Compound  Functional  Remark  Result
In0.8125Ga0.1875As/In0.25Al0.4375Ga0.3125As on InP(001)  ML-HSE06 + spin-orbit coupling  this method failed a lab check  valence band offset of In0.8125Ga0.1875As with respect to In0.25Al0.4375Ga0.3125As 0.23 eV
AlAs0.875P0.125/AlAs on GaAs(110)  ML-HSE06 + spin-orbit coupling  this method failed a lab check  valence band offset of AlAs0.875P0.125 with respect to AlAs -0.05 eV